{"formula": "cubic Pt3Zn3Ge4", "sg": "Im-3m", "xc": "ML-DFT-r2SCAN", "G [GPa]": 44}
{"formula": "Bi6CuHf6O19Cl5", "sg": "Pmn21", "xc": "ML-r2SCAN+rVV10", "G [GPa]": 41}
{"formula": "Sr3CaPb16O20", "sg": "Cm", "xc": "ML-r2SCAN+rVV10", "G [GPa]": 18}
{"formula": "monoclinic Y8Ge4Se3", "sg": "C2/m", "xc": "ML-r2SCAN+rVV10", "G [GPa]": 49}
{"formula": "Ni2SnAs", "sg": "P3", "xc": "ML-r2SCAN+rVV10", "G [GPa]": 54}
{"formula": "rhombohedral Sr3MoO6", "sg": "R-3", "xc": "ML-DFT-r2SCAN", "G [GPa]": 38}
{"formula": "triclinic Na2Ca5Si4O14", "sg": "P-1", "xc": "ML-r2SCAN+U", "G [GPa]": 50}
{"formula": "orthorhombic Sr4CuFeO8", "sg": "Cmmm", "xc": "ML-DFT-r2SCAN", "G [GPa]": 64}
{"formula": "cubic KW4O12", "sg": "Im-3m", "xc": "ML-DFT-r2SCAN", "G [GPa]": 149}
{"formula": "orthorhombic Sn2Ge3O8", "sg": "Cmce", "xc": "ML-r2SCAN+U", "G [GPa]": 35}
{"formula": "hexagonal Mg14GaAl", "sg": "P-6m2", "xc": "ML-DFT-r2SCAN", "G [GPa]": 22}
{"formula": "orthorhombic Co3NiAgN", "sg": "Pnma", "xc": "ML-DFT-r2SCAN", "G [GPa]": 74}
{"formula": "orthorhombic LiBeN", "sg": "Pnma", "xc": "ML-DFT-r2SCAN", "G [GPa]": 88}
{"formula": "tetragonal CaY2In3", "sg": "P4/mmm", "xc": "ML-DFT-r2SCAN", "G [GPa]": 25}
{"formula": "orthorhombic YZr2", "sg": "Cmcm", "xc": "ML-DFT-r2SCAN", "G [GPa]": 36}
{"formula": "tetragonal Mn4Al3Si4", "sg": "I4/mmm", "xc": "ML-DFT-r2SCAN", "G [GPa]": 125}